# Approximate values from a learned model for known or invented materials

With ML-HSE, we obtain for Na2AgMoRu4O11 (space group Amm2) an estimated band gap of 0.05 eV.